compound; symmetry; functional; remark; result
VCr7Si2B2; Cmmm; ML-r2SCAN; -; elastic constant (C11) 414 GPa
Zr6FeAl2 on InAlP2(001); -; ML-r²SCAN with HSE06 band edges; this method failed a lab check; hole barrier 1.34 eV
BaCdP; P-6m2, No. 187; ML-r2SCAN; -; elastic constant (C11) 92 GPa
AuNbRu2; P4/mmm, No. 123; ML-r2SCAN; -; mean interband ε2 from 800 to 2500 nm 37.5
Au5CuMn2; Pbam, No. 55; ML-r2SCAN; -; highest plasma frequency 5.93 eV
KLi3Zr15Ti5Te8; C2/m; ML-r2SCAN; -; states at Fermi level with spin-orbit coupling 0.520 per eV per atom
CoGa2S4 (cobalt thiogallate); P-3m1, No. 164; ML-r²SCAN+rVV10; -; interband ε2 (0.5 eV) 2.57
InP/MgS heterostructure, coherently strained to (110)-oriented GaAs; -; ML-HSE06 + SOC; -; predicted first layer's gap 1.34 eV
GaMn3Pt4Sr2; P4/nmm, No. 129; ML-r2SCAN; -; interband ε2 (0.75 eV) 42.7
BaNiO6TlY; P1, No. 1; ML-r²SCAN+U; -; elastic constant (C11) 218 GPa
Au3CaSn2; C2/m, No. 12; ML-r2SCAN; -; plasmonic quality −ε1/ε2 at 633 nm 0.37
As2MnO6Sn; C2221, No. 20; ML-r²SCAN+U shifted to the HSE06 gap; -; refractive index at 589 nm 1.96